{"formula": "amorphous Te73In19Nb8 oxide", "xc": "ML-r2SCAN+rVV10", "remark": "a learned potential made the glass", "per-atom formation energy [eV per atom]": -1.40}
{"formula": "42.3La2O3–46.2TiO2–11.5Nb2O5 glass (mol%)", "xc": "ML-r2SCAN+rVV10", "remark": "a learned potential made the glass", "per-atom formation energy [eV per atom]": -3.56}
{"formula": "61.6SnO2–11Ga2O3–22.1ZnO–5.2In2O3 glass (mol%)", "xc": "ML-r2SCAN+rVV10", "remark": "a learned potential made the glass", "per-atom formation energy [eV per atom]": -1.77}
{"formula": "amorphous Ag30Al26Sn26Zn18 oxide", "xc": "ML-r2SCAN+rVV10", "remark": "a learned potential made the glass", "per-atom formation energy [eV per atom]": -1.89}
{"formula": "62.6P2O5–37.4HfO2 glass (mol%)", "xc": "ML-r2SCAN+rVV10", "remark": "a learned potential made the glass", "per-atom formation energy [eV per atom]": -2.63}
{"formula": "Ta63B24Si13 glass", "xc": "ML-DFT-r2SCAN", "remark": "a learned potential made the glass", "per-atom formation energy [eV per atom]": -0.27}
{"formula": "amorphous Hf58Sr26La16 oxide", "xc": "ML-r2SCAN+rVV10", "remark": "a learned potential made the glass", "per-atom formation energy [eV per atom]": -3.65}
{"formula": "31.7Al2O3–56.1HfO2–12.2La2O3 glass (mol%)", "xc": "ML-r2SCAN+rVV10", "remark": "a learned potential made the glass", "per-atom formation energy [eV per atom]": -3.55}
{"formula": "Si46N23B19C12 glass (2.808 g/cc)", "xc": "ML-r2SCAN+rVV10", "remark": "a learned potential made the glass", "per-atom formation energy [eV per atom]": -0.21}
{"formula": "amorphous Ni57Cu20Mo23", "xc": "ML-DFT-r2SCAN", "remark": "a learned potential made the glass", "per-atom formation energy [eV per atom]": 0.14}
{"formula": "51.5Ta2O5–36.4SiO2–12.1HfO2 glass (mol%)", "xc": "ML-r2SCAN+rVV10", "remark": "a learned potential made the glass", "per-atom formation energy [eV per atom]": -3.05}
{"formula": "66.7PbO–32.3MgO–1La2O3 glass (mol%)", "xc": "ML-r2SCAN+rVV10", "remark": "a learned potential made the glass", "per-atom formation energy [eV per atom]": -1.72}
{"formula": "amorphous In41Ga25Sn18Ti16 oxide", "xc": "ML-r2SCAN+rVV10", "remark": "a learned potential made the glass", "per-atom formation energy [eV per atom]": -2.09}
{"formula": "63.4SiO2–29TiO2–7.5P2O5 glass (mol%)", "xc": "ML-r2SCAN+rVV10", "remark": "a learned potential made the glass", "per-atom formation energy [eV per atom]": -2.95}
{"formula": "amorphous Mg83Ti17 oxide", "xc": "ML-r2SCAN+rVV10", "remark": "a learned potential made the glass", "per-atom formation energy [eV per atom]": -2.98}
{"formula": "N61Hf17B22 glass", "xc": "ML-DFT-r2SCAN", "remark": "a learned potential made the glass", "per-atom formation energy [eV per atom]": -1.35}
{"formula": "55GeO2–45TiO2 glass (mol%)", "xc": "ML-r2SCAN+rVV10", "remark": "a learned potential made the glass", "per-atom formation energy [eV per atom]": -2.40}
{"formula": "64.9TiO2–27Al2O3–8.1La2O3 glass (mol%)", "xc": "ML-r2SCAN+rVV10", "remark": "a learned potential made the glass", "per-atom formation energy [eV per atom]": -3.36}
{"formula": "Si0.5Al0.42Nb0.08O1.114N0.477 glass", "xc": "ML-r2SCAN+rVV10", "remark": "a learned potential made the glass", "per-atom formation energy [eV per atom]": -2.42}
{"formula": "amorphous Y90Sc5Zr5 oxide", "xc": "ML-r2SCAN+rVV10", "remark": "a learned potential made the glass", "per-atom formation energy [eV per atom]": -3.77}
{"formula": "Ti32Se68 glass", "xc": "ML-r2SCAN+rVV10", "remark": "a learned potential made the glass", "per-atom formation energy [eV per atom]": -1.06}
{"formula": "amorphous Al92Se8 oxide", "xc": "ML-r2SCAN+rVV10", "remark": "a learned potential made the glass", "per-atom formation energy [eV per atom]": -3.09}
{"formula": "C59W29B12 glass", "xc": "ML-DFT-r2SCAN", "remark": "a learned potential made the glass", "per-atom formation energy [eV per atom]": 0.27}
{"formula": "49HfO2–33SiO2–18ZrO2 glass (mol%)", "xc": "ML-r2SCAN+rVV10", "remark": "a learned potential made the glass", "per-atom formation energy [eV per atom]": -3.44}